Estimated by a model fitted to DFT

Formula	Symmetry	Case	Method	Remark	Result
polar orthorhombic HfO2	-	Se diffusing interstitially, q = 0	estimated r²SCAN	-	migration barrier 1.16 eV
wurtzite ZnO	P63mc	defect pair of an interstitial vanadium atom and Nb replacing Zn	ML-HSE06	-	pair binding energy (energy cost of separating the pair) for neutral defects 0.22 eV
wurtzite AlN	P63mc	defect pair of an interstitial C atom and Zr replacing Al	ML-HSE06	shallow levels aren't counted	(3+/2+) level relative to the valence band maximum 0.88 eV
alpha-quartz SiO2	P3221	defect pair of an interstitial Na atom and As replacing Si	ML-predicted HSE06	shallow levels aren't counted	(+/0) level relative to the valence band maximum 3 eV
diamond cubic Si	Fd-3m	interstitial Co next to interstitial Na	estimated HSE06	-	pair binding energy (energy cost of separating the pair) for neutral defects 0.23 eV
zinc-blende ZnSe	-	Hf diffusing interstitially, q = +2	surrogate r²SCAN	-	migration barrier 1.47 eV
4H-SiC	P63mc	C on Si's site next to Sb on Si's site	surrogate HSE06	shallow levels aren't counted	(+/-) level's depth below the conduction band minimum 0.02 eV
hexagonal GaN	-	defect pair of a N vacancy and F replacing N	estimated HSE06	-	pair binding energy (energy cost of separating the pair) for F_N (q = 0) + V_N (q = -1) → (F_N–V_N) (q = -1) 0.88 eV
corundum Al2O3	-	Ga diffusing interstitially, q = -1	ML-HSE06	-	migration barrier 1.63 eV
β-Ga2O3	-	defect pair of an interstitial Cr atom and P replacing O	surrogate HSE06	shallow levels aren't counted	(7+/5+) level relative to the valence band maximum 0.87 eV
tetragonal ZrO2	-	Hf diffusing interstitially, q = +2	ML-HSE06	-	migration barrier 2.07 eV
h-BN	P63/mmc	defect pair of Cd replacing B and Cd replacing B	estimated HSE06	-	pair binding energy (energy cost of separating the pair) for Fermi energy at mid-gap -0.53 eV
diamond-cubic Ge	Fd-3m	Bi on Ge's site next to interstitial N	ML-HSE06	-	pair binding energy (energy cost of separating the pair) for Fermi energy at the valence band edge 0.08 eV
MgO (magnesium oxide)	Fm-3m	defect pair of an interstitial Li atom and N replacing O	ML-estimated HSE06	-	pair binding energy (energy cost of separating the pair) for N_O (q = +1) + Li_i (q = +1) → (N_O–Li_i) (q = +2) -0.37 eV
InGaZnO4 (indium gallium zinc oxide)	P2/m	defect pair of Fe replacing In and Ca replacing Zn, ordered alloy structure	estimated HSE06	-	pair binding energy (energy cost of separating the pair) for Fermi energy at mid-gap 0.11 eV